Machine-learning estimates for known or invented materials (not first-principles results).

[ML-r2SCAN+rVV10] CoAu3(SbH3)6(CSb)6·2H2O (space group P-1): mh* = 1.3 m_e
[ML-r2SCAN] Mg2Sn2As3P (space group C2), at 300 K: lattice thermal conductivity κ_pure of isotopically pure material = 13 W/m-K
[ML-r2SCAN] MgSc8SiS10 (space group P-1), (010) surface: specific surface energy = 0.6 J m⁻²
[ML-r2SCAN+rVV10] Ca7B4As4P8 (space group Pnma, #62): shear elastic modulus = 37 GPa
[ML-r2SCAN+rVV10] Pt4Ge3Sn2Te3 (space group R3, #146): bulk modulus = 119 GPa
[ML-HSE06 + spin-orbit coupling] InAs/In0.1875Al0.4375Ga0.375Sb, pseudomorphic on GaSb(110) (remark: this method failed a lab check): conduction band offset of the second layer with respect to the first layer = 1.3 eV
[ML-r2SCAN+U] PdFr2F6 (space group Fm-3m, #225): high-frequency relative permittivity = 2.4
[ML-r2SCAN+rVV10] Al2SiTe (space group I-42d), (001) surface, from the bulk band edges: ionization potential (IP) = 5.2 eV